Machine-learning estimates, not calculations

| formula | functional | remark | work per unit area to separate the interface into two free surfaces [J m-2] |
|---|---|---|---|
| Cu₁₅Si₄(100) grown on lanthanum bismuthide (100) | ML-estimated r2SCAN+rVV10 | - | 1.61 |
| Ti₃Se₄(101̄0) grown on lanthanum oxyfluoride (100) | ML-estimated r2SCAN+rVV10 | this method failed a lab check: work of separation | 1.17 |
| SrGa₄(112) grown on iridium(110) | ML-estimated r2SCAN+rVV10 | - | 3.76 |
| ruthenium(0001) grown on calcium titanate (010) | ML-estimated r2SCAN+rVV10 | this method failed a lab check: work of separation | 1.77 |
| copper(111) grown on titanium hydride (101) | ML-estimated r2SCAN+rVV10 | - | 2.33 |
| monoclinic molybdenum dioxide (101̄) grown on Sr₄As₂O(101) | ML-estimated r2SCAN+rVV10 | this method failed a lab check: work of separation | 1.14 |
| iron(II,III) oxide (100) grown on ruthenium diselenide (100) | ML-estimated r2SCAN+rVV10 | this method failed a lab check: work of separation | 1.47 |
| dititanium nitride (110) grown on YPd₃(100) | ML-estimated r2SCAN+rVV10 | - | 4.74 |